Surrogate-model predictions

With estimated r²SCAN+rVV10, we obtain for Pm-3m HoMg(100) on P63mc ZnO(10-10) (remark: this method failed a lab check: work of separation) a work of separation W_sep of 3.04 J m⁻². Calculations on the calcium sulfide (100)/copper(I) bromide (110) interface with estimated r²SCAN+rVV10 yield a work of separation W_sep of 0.39 J m⁻². Calculations on the gallium(111)/Ba2ZnO3(001) interface with estimated r²SCAN+rVV10 (remark: this method failed a lab check: work of separation) yield a work of separation W_sep of 1.24 J m⁻². Calculations on Ga(010) on NaTaO3(010) (orthorhombic perovskite structure) with estimated r²SCAN+rVV10 (remark: this method failed a lab check: a work of adhesion's change between two substrates) yield a work of separation W_sep of 0.54 J m⁻². Calculations on the Li2CeP2(0001)/Ca2PI(0001) interface with estimated r²SCAN+rVV10 yield a work of separation W_sep of 0.2 J m⁻². Calculations on the lanthanum disilicate (011)/calcium peroxide (001) interface with estimated r²SCAN+rVV10 yield a work of separation W_sep of 0.45 J m⁻². With estimated r²SCAN+rVV10, we obtain for Cmcm YSi(010) on P63/mmc Ru(0001) a work of separation W_sep of 3.01 J m⁻². Calculations on the aluminum tetraoxycarbide (010)/magnesium orthosilicate (100) interface with estimated r²SCAN+rVV10 yield a work of separation W_sep of 0.84 J m⁻². Calculations on Amm2 KNbO3(100) on P-43m Cu3TaSe4(100) with estimated r²SCAN+rVV10 yield a work of separation W_sep of 0.61 J m⁻². Calculations on the niobium monoboride (010)/YMg(100) interface with estimated r²SCAN+rVV10 yield a work of separation W_sep of 2.79 J m⁻². Calculations on P63/mmc Nb2GaC(0001) on Fm-3m Au(110) with estimated r²SCAN+rVV10 yield a work of separation W_sep of 3.89 J m⁻². Calculations on the PrPt2(110)/neodymium aluminate (10-14) interface with estimated r²SCAN+rVV10 (remark: this method failed a lab check: work of separation) yield a work of separation W_sep of 1.94 J m⁻².